Machine-learning estimates, not calculations

ML-predicted r2SCAN+rVV10 run on Zr2Ni(101)/KCuO2(110) junction (remark: this method failed a lab check: work of separation) finished: work per unit area to separate the interface into two free surfaces = 4.91 J/m2